formula	space group	case	method	remark	result
Sr3SnCl2	Cmm2	-	ML-GW (G₀W₀@r²SCAN)	-	predicted energy band gap 1.18 eV
amorphous Al20.7Y17Ta2.8O51.1N8.3	-	-	ML-r2SCAN	a learned potential made the glass	predicted electronic band gap taking tail states into account 3.46 eV
Al(001)/BaWO4(101) interface	-	-	ML-r²SCAN+rVV10	this method failed a lab check	ideal work of separation 0.49 J/m2
CaZrN2	P4/nmm	Nb on Zr's site	ML-DD-RSH-CAM	further charges may be stable	donor level (+1/0) above E_v 2.21 eV
In(101)/MgF2(100) interface	-	-	ML-r²SCAN+rVV10 with HSE06 band edges	-	n-type SBH 1.94 eV
Li7UO6	R3	-	ML-r²SCAN+U	-	hole mass 40 m₀
Ga0.1875Al0.8125N/Al0.625In0.375N heterojunction, strained to GaN (10−10)	-	-	ML-HSE06+SOC	this method failed a lab check	VBO (first layer − the second layer) -0.45 eV
3C-SiC/a-Nb0.9Hf0.1O2.1N0.23 interface	-	-	ML-r²SCAN with hybrid band edges	a learned potential made the glass; this method failed a lab check	electron barrier height 0.57 eV
fluorite-type RaF2	-	-	ML-PBE0	without LO-TO splitting	ω_max(Γ) 224 cm-1
Zr4O4(VO4)5	Cc	-	ML-r²SCAN+U	-	effective mass of electrons 13.0 m₀
Ga0.75In0.25Sb/AlSb0.8125As0.1875 heterojunction, strained to InP (001)	-	-	ML-HSE06+SOC	this method failed a lab check	CBO (second layer − the first layer) 0.12 eV
hexagonal ZnO(11-20)/palmierite-type Ba3P2O8(0001) stack	-	-	ML-r²SCAN+rVV10 with HSE06 band edges	-	VBO (film − the substrate) 0.68 eV